Output of a DFT surrogate (not first-principles results)

With ML-DFT-r2SCAN, we obtain for the silicon–vanadium anti-site defect pair in monoclinic VSiB [C2/m] (charge: 0) a site-exchange energy for two neighboring atoms of 4.1 eV.